Machine-learning estimates, not calculations

hexagonal GaN(101̄0) with a ZrMo₂(100) overlayer
functional: surrogate r2SCAN+rVV10
remark: this method failed a lab check: work of separation
ideal work of separation (W_sep): 3.2 J/m2

Al(100) with a NbB(010) overlayer
functional: surrogate r2SCAN+rVV10
ideal work of separation (W_sep): 3.7 J/m2

BaO(100) with an In₂Ge₂O₇(110) overlayer
functional: surrogate r2SCAN+rVV10
ideal work of separation (W_sep): 1 J/m2

YCu₅(0001) with a Ni₃Se₂(101̄1) overlayer
functional: surrogate r2SCAN+rVV10
ideal work of separation (W_sep): 2.2 J/m2

ScRh₃(110) with a NiGe(101) overlayer
functional: surrogate r2SCAN+rVV10
ideal work of separation (W_sep): 3.9 J/m2

PrHg(110) with a ZrGe₂(010) overlayer
functional: surrogate r2SCAN+rVV10
ideal work of separation (W_sep): 2.2 J/m2

Ba₄As₂O(101) with an YAg(111) overlayer
functional: surrogate r2SCAN+rVV10
remark: this method failed a lab check: work of separation
ideal work of separation (W_sep): 1.3 J/m2

LaCu₂(0001) with a Ru₇B₃(0001) overlayer
functional: surrogate r2SCAN+rVV10
ideal work of separation (W_sep): 3.8 J/m2